Neural-network predictions (not simulated directly).

B6P (Cmce); ML-r²SCAN+rVV10; static relative permittivity 7.8
Mo2MgNa3O6 (C2/m); ML-r²SCAN+U and HSE06; static relative permittivity 10.9
Ti3In4O12 (P1); ML-r2SCAN; static relative permittivity 35.9
CdSeF6 (R-3); ML-r2SCAN; static relative permittivity 9.3
MgSiP2 (I-42d); ML-r²SCANh; static relative permittivity 9.7
SrGe2O5 (C2/c); ML-r2SCAN; static relative permittivity 11.9
Sr2Cr2O7 (P-1); ML-r²SCAN+U and HSE06; static relative permittivity 11.3
Sc2Si2O7 (P2_1/c); ML-r²SCAN and r²SCAN+rVV10; static relative permittivity 10.2
Gd2Ge2O7 (P-1); ML-r²SCAN, with HSE06's ε∞; static relative permittivity 14.3
HoO4N (Aem2); ML-r²SCAN+U and HSE06; static relative permittivity 7.7
V2Ti5Ta3N15 (P4_122); ML-r2SCAN; static relative permittivity 137
Sr4TeS3 (C2/m); ML-r²SCAN and r²SCAN+rVV10; static relative permittivity 10.8
sodalite-type Al6Ca4O12Te; ML-r2SCAN; static relative permittivity 8.3
GaAg3SrSe4 (P1); ML-r2SCAN; static relative permittivity 15.6
AlGa3Te2Se4 (F222); ML-r²SCAN and r²SCAN+rVV10; static relative permittivity 10.0
Ti2K3Br9 (P2_1); ML-r²SCAN and r²SCAN+rVV10; static relative permittivity 7.5
Na2B2S7 (C2/c); ML-r2SCAN; static relative permittivity 6.9
CaSnP2O8 (C2/m); ML-r2SCAN; static relative permittivity 9.1
Sn3Bi2O9 (P6_3/m); ML-r2SCAN; static relative permittivity 11.8
PtZnAg2S4 (P2/c); ML-r²SCAN and r²SCAN+rVV10; static relative permittivity 14.9
Na3CaV2(PO4)3 (C2/c); ML-r²SCAN+U, with HSE06's ε∞; static relative permittivity 9.0
Na2SeO4 (R-3); ML-r2SCAN; static relative permittivity 5.15
V2MgCuO7 (P2/c); ML-r²SCAN+U and HSE06; static relative permittivity 9.4
NbZrLaO6 (P312); ML-PBE0; static relative permittivity 32.5